These calculated values have been blurred a little, so none is exact

formula; symmetry; system; functional; remark; result
bulk 2H-MoS2; -; interstitial H atoms carrying total charge +1; approximate r2SCAN; -; kinetic barrier to long-range diffusion (within the (0 0 1) plane) 0.5 eV
Y2O3; -; Pd_i(0), bixbyite; approximate HSE06; -; migration barrier (in all three dimensions) 0.23 eV
monoclinic HfO2; P21/c; Ta substituting for Hf as a nearest neighbour of Si substituting for Hf; approximate HSE06; "some electrons of Si_Hf–Ta_Hf(-2) may be the host's own; some electrons of Si_Hf(-2) may be the host's own"; binding energy of the complex formed via Si_Hf(-2) + Ta_Hf(0) → Si_Hf–Ta_Hf(-2) 0.26 eV
rhombohedral LaAlO3; -; nearest-neighbor pair of an extra, interstitial H atom and Sr at a La site; approximate HSE06; -; pair binding energy at total charge +1 -0.17 eV